LaInO$_3$ (001) (orthorhombic perovskite structure)/Al (001) interface / ML-r²SCAN+rVV10 with HSE06 band edges / Schottky barrier to the conduction band 0.82 eV
Na$_2$O (111) (antifluorite structure)/Co (0001) interface / ML-r²SCAN+rVV10 with HSE06 band edges / Schottky barrier to the conduction band 2.55 eV
Mo(110) on CaF2(110) (fluorite structure) / ML-r²SCAN+rVV10 with HSE06 band edges / Schottky barrier to the conduction band 3.45 eV
BaO-terminated BaZrO$_3$ (001) (cubic perovskite structure)/Sb (0001) interface / ML-r²SCAN+rVV10 with HSE06 band edges / Schottky barrier to the conduction band 3.09 eV
YF$_3$ (111) (β-YF3 structure)/RuAl (110) interface / ML-r²SCAN+rVV10 with HSE06 band edges / Schottky barrier to the conduction band 3.97 eV
Au(111) on Ta2O5(110) (B-type pentoxide structure) / ML-r²SCAN+rVV10 with HSE06 band edges / Schottky barrier to the conduction band 2.71 eV
Sb(0001) on CaWO4(001) (scheelite structure) / ML-r²SCAN+rVV10 with HSE06 band edges / Schottky barrier to the conduction band 1.40 eV
BeAl$_2$O$_4$ (100) (olivine structure)/Sb (0001) interface / ML-r²SCAN+rVV10 with HSE06 band edges / Schottky barrier to the conduction band 5.38 eV
LaOBr (001) (matlockite structure)/Re (0001) interface / ML-r²SCAN+rVV10 with HSE06 band edges / Schottky barrier to the conduction band 1.42 eV
Fe(110) on MgSiN2(010) (β-NaFeO2 structure) / ML-r²SCAN+rVV10 with HSE06 band edges / Schottky barrier to the conduction band 2.69 eV
W(110) on ThO2(111) (fluorite structure) / ML-r²SCAN+rVV10 with HSE06 band edges / Schottky barrier to the conduction band 2.04 eV
SiC (110) (zinc blende structure)/Pt$_3$Sn (111) interface / ML-r²SCAN+rVV10 with HSE06 band edges / Schottky barrier to the conduction band 0.87 eV
Ta(110) on Si3N4(10−10) (β-silicon nitride structure) / ML-r²SCAN+rVV10 with HSE06 band edges / Schottky barrier to the conduction band 3.05 eV
LiCl (110) (rock salt structure)/Mg (0001) interface / ML-r²SCAN+rVV10 with HSE06 band edges / Schottky barrier to the conduction band 3.32 eV
Ca-terminated CaTiO$_3$ (010) (orthorhombic perovskite structure)/Re (0001) interface / ML-r²SCAN+rVV10 with HSE06 band edges / Schottky barrier to the conduction band 0.72 eV
Sr(001) on KBr(001) (rock salt structure) / ML-r²SCAN+rVV10 with HSE06 band edges / Schottky barrier to the conduction band 0.62 eV
LaInO$_3$ (100) (orthorhombic perovskite structure)/Ca (001) interface / ML-r²SCAN+rVV10 with HSE06 band edges / Schottky barrier to the conduction band 0.58 eV
NaF (001) (rock salt structure)/Ta (110) interface / ML-r²SCAN+rVV10 with HSE06 band edges / Schottky barrier to the conduction band 2.31 eV
Ba(110) on LiTaO3(10−10) (lithium niobate structure) / ML-r²SCAN+rVV10 with HSE06 band edges / Schottky barrier to the conduction band 0.38 eV
TiN(001) on YAlO3(001) (orthorhombic perovskite structure) / ML-r²SCAN+rVV10 with HSE06 band edges / Schottky barrier to the conduction band 2.72 eV
SnO$_2$ (110) (rutile structure)/Ni (001) interface / ML-r²SCAN+rVV10 with HSE06 band edges / Schottky barrier to the conduction band -0.09 eV
SrO (001) (rock salt structure)/CuAu (101) interface / ML-r²SCAN+rVV10 with HSE06 band edges / Schottky barrier to the conduction band 2.77 eV
Re(0001) on Zr-ended SrZrO3(010) (orthorhombic perovskite structure) / ML-r²SCAN+rVV10 with HSE06 band edges / Schottky barrier to the conduction band 1.91 eV
Pb-terminated PbTiO$_3$ (100) (tetragonal perovskite structure)/Os (0001) interface / ML-r²SCAN+rVV10 with HSE06 band edges / Schottky barrier to the conduction band 1.11 eV